| compound | symmetry | case | method | result |
|---|---|---|---|---|
| CoF₄Na₂ | C2/m, no. 12 | - | ML-r2SCAN+U and HSE06 | optical permittivity ε_opt 1.98 |
| Cu₃PtTi₈ | P4/mmm, no. 123 | (110) surface | ML-r2SCAN meta-GGA | surface energy per unit area 2.12 J/m2 |